Machine-learning estimates for materials that may not exist (not calculations):

[ML-r2SCAN] rhombohedral Zr2MnAl3 (space group R-3m): B_0 = 113 GPa
[ML-r²SCAN+rVV10] BaCa3Mg4Cd12Te5S15 (space group P-1), (001) surface: ionization energy = 5.4 eV
[ML-r²SCAN+rVV10] RbIn(CO3)2 (space group R-3), (01-12) surface: surface energy per unit area = 0.6 J m-2
[ML-r²SCAN+rVV10] amorphous Al2O3-P2O5-SiO2 (35.5 mol% P2O5 and 18.2 mol% SiO2, balance Al2O3) (remark: a learned potential made the glass): ρ = 2.6 g/cm3
[ML-r2SCAN] PrNi5B2 (space group P4/mmm) (remark: 4f levels left out): predicted E_gap = 0.0 eV
[ML-r2SCAN] orthorhombic ZrY3C (space group Cmcm), (010)-oriented surface: vacuum work function = 3.1 eV
[ML-r²SCAN+D3] amorphous Ge12S33Se55 (remark: a learned potential made the glass): energy of formation (E_form) = 0.0 eV atom⁻¹
[ML-r²SCAN+U and HSE06] orthorhombic YSnAlO5 (space group Pbam): static k value = 12